# ML estimates for real and hypothetical materials (not calculations)

ML-r²SCAN+rVV10 with HSE06 band edges run on MgO(100)/La2Sn2O7(100) finished: valence band offset (film relative to the substrate) = 0.2 eV
ML-r²SCAN+rVV10 with HSE06 band edges run on Zn3P2(001)/Ca2V2O7(100) finished: valence band offset (film relative to the substrate) = 3.9 eV
ML-r²SCAN+rVV10 with HSE06 band edges run on P4/nmm PrOBr(001) on F-43m ZnS(110) (remark: 4f levels left out) finished: valence band offset (film relative to the substrate) = -1.0 eV
ML-r²SCAN+rVV10 with HSE06 band edges run on Ag3PS4(010)/orthorhombic BaTiO3(010) finished: valence band offset (film relative to the substrate) = 1.6 eV